# Predictions of a model fitted to DFT for possibly hypothetical materials

[ML-r²SCAN+rVV10] monoclinic Ag1 Mg1 Nd1 Se3 (space group P21/m), absolute temperature 300 K: phononic thermal diffusivity = 0.7 mm²/s